GaSI (Pca21), P on S's site by an ML model of the study of a defect (r2SCAN+rVV10, against HSE06's band edges) (remark: further charges may be stable) → formation energy of the defect with the Fermi level at mid-gap, under growth conditions that favour it 0.65 eV
Ca$_{3}$In$_{2}$P$_{4}$ (Pnnm, orthorhombic), antisite phosphorus on the indium sublattice (P$_{In}$), at the chemical potential limit most favorable to the defect by ML-r2SCAN+rVV10 with HSE06 band edges (remark: further charges may be stable) → formation energy with the Fermi level at midgap 1.64 eV
BaHf$_{2}$O$_{5}$ (C2/m, monoclinic), lanthanum on the barium site (La$_{Ba}$), at the chemical potential limit most favorable to the defect by ML-r2SCAN with HSE06 band edges (remark: further charges may be stable) → formation energy with the Fermi level at midgap -1.62 eV
ordered Sn$_{0.5}$Ge$_{0.5}$O$_{2}$ (I4$_{1}$md, tetragonal), interstitial germanium (Ge$_{i}$), at the chemical potential limit most favorable to the defect by ML-r2SCAN with HSE06 band edges (remark: further charges may be stable) → formation energy with the Fermi level at midgap -0.36 eV